Machine-learning estimates, not calculations

With ML-HSE06, we obtain for the O_Zr-S_O complex in monoclinic ZrO2 a fixed-charge binding energy (q = -2) of 2.25 eV.
Calculations on substitutional As on the O sublattice next to W at a Hf site in HfO2 (space group Pca21) with surrogate HSE06 yield a binding energy (positive if they attract) (between neutral defects) of 2.25 eV.
With ML-estimated HSE06, we obtain for the Ni_Al substitutional defect and Li on the Al sublattice side by side in α-Al2O3 (space group R-3c) a reaction energy gain for Li_Al(-2) + Ni_Al(-2) → Li_Al–Ni_Al(-4) of -1.44 eV.
With surrogate HSE06, we obtain for B in place of one C atom paired with Mn in place of one C atom in 4H-SiC a binding energy when E_F lies at mid-gap of 0.84 eV.
With ML-predicted HSE06, we obtain for the first-neighbour pair formed by Ga occupying one O site and the F_i defect in Hf0.5Zr0.5O2 in hafnia's polar orthorhombic form, with Hf and Zr in alternate (001) planes an association energy for Ga_O(+1) + F_i(-1) → Ga_O–F_i(0) of 1.33 eV.
Calculations on one N atom in an interstitial position immediately neighbouring the Ni interstitial in silicon with ML-HSE06 yield a complex binding energy for total charge -1 of 0.86 eV.
With ML-estimated HSE06, we obtain for Mn at a Zn site beside Br in place of one O atom in wurtzite ZnO a defect-pair binding energy for Br_O(+1) + Mn_Zn(0) → Br_O–Mn_Zn(+1) of 0.19 eV.
Calculations on Be on Si's site next to Ge on Si's site in α-quartz SiO2 with ML-HSE06 yield a defect-pair binding energy for Be_Si(+1) + Ge_Si(0) → Be_Si–Ge_Si(+1) of 0.29 eV.